Output of a DFT surrogate for known or invented materials (not simulated directly).

| formula | functional | estimated bandgap of the second layer [eV] |
|---|---|---|
| junction between Ga0.625In0.375As and Al0.875In0.125As, pseudomorphic on InP(001) | ML-HSE06 + SOC | 1.7 |